# Surrogate-model predictions for materials that may not exist (not first-principles results)

ML-r²SCAN+U run on Sn3Co3CrF25 [C2, monoclinic] finished: electron effective mass m* = 23.3 m_0
ML-r²SCAN run on Al2Ba2RbF11 [I4/mmm, tetragonal] finished: electron effective mass m* = 0.54 m_0
ML-r²SCAN run on cubic HoKRb2F6 finished: electron effective mass m* = 0.52 m_0
ML-r²SCAN+rVV10 run on PaBaRbSe4 [I4mm, tetragonal] finished: electron effective mass m* = 6.6 m_0
ML-r²SCAN run on Zn2KF5 [P-1, triclinic] finished: electron effective mass m* = 0.52 m_0
ML-r²SCAN run on Sr2RaH6 [C2/c, monoclinic] finished: electron effective mass m* = 0.67 m_0
ML-r²SCAN run on HfAgTlF6 [P312, trigonal] finished: electron effective mass m* = 0.77 m_0
ML-r²SCAN+rVV10 run on N3H6O2 [Pnma, orthorhombic] finished: electron effective mass m* = 5.2 m_0
ML-r²SCAN+U run on LiMnIrO4 [Imma] finished: electron effective mass m* = 2.00 m_0
ML-r²SCAN+rVV10 run on MnSrOTe [Pbcm, orthorhombic] finished: electron effective mass m* = 1.11 m_0
ML-r²SCAN run on SrZnF4 [P4/nbm] finished: electron effective mass m* = 0.55 m_0
ML-r²SCAN run on Sn2K2Ge2O7 [P-3m1, trigonal] finished: electron effective mass m* = 0.55 m_0
ML-r²SCAN+rVV10 run on In2ZnSe4 [Fd-3m, cubic] finished: electron effective mass m* = 0.121 m_0
ML-r²SCAN+rVV10 run on KCdGeP2 [P-1] finished: electron effective mass m* = 0.53 m_0
ML-r²SCAN+rVV10 run on IrAu2K4Sb [Amm2, orthorhombic] finished: electron effective mass m* = 0.53 m_0
ML-r²SCAN run on Ta4ScLuCs6O16 [P-1, triclinic] finished: electron effective mass m* = 0.77 m_0